# A fitted model's guesses for materials that may not exist (not first-principles results)

- non-crystalline Hf₁₆.₈Al₁₄.₃Zr₄.₆O₆₄.₃: ML-r2SCAN with HSE06's shift (remark: a learned potential made the glass; this method failed a lab check) predicted Tauc gap 5.52 eV